1. In0.8125Al0.1875As0.1875Sb0.8125/GaSb heterojunction on a (001) In0.8125Al0.1875Sb substrate: ML-HSE06 with spin–orbit coupling (remark: this method failed a lab check) hole barrier from the first layer into the second -0.32 eV
2. ZnxMg1−xS (x = 0.375)/GaP heterojunction on a (110) InP substrate: ML-HSE06 with spin–orbit coupling (remark: this method failed a lab check) hole barrier from the first layer into the second -1.62 eV
3. InxGa1−xSb (x = 0.3125)/In0.1875Al0.25Ga0.5625Sb heterojunction on a (110) GaSb substrate: ML-HSE06 with spin–orbit coupling (remark: this method failed a lab check) hole barrier from the first layer into the second 0.15 eV
4. In0.375Ga0.625As0.4375Sb0.5625/InxGa1−xAs (x = 0.1875) heterojunction on a (001) GaAs0.0625Sb0.9375 substrate: ML-HSE06 with spin–orbit coupling (remark: this method failed a lab check) hole barrier from the first layer into the second 0.13 eV